| crystal | space group | system | theory | ionization energy [eV] |
|---|---|---|---|---|
| (001) Al₂LiRb₃Si₂ surface | Pnma | - | ML-r²SCAN | 1.69 |
| Mg2Sn3O8 | R-3m | (0001) surface | ML-r²SCAN | 6.31 |
| (102) Sr₃MgTe₄ surface | I4̄2m | - | ML-r²SCAN | 4.93 |
| (201̄) Y₃BiS₆ surface | P2₁/m | - | ML-r²SCAN | 5.68 |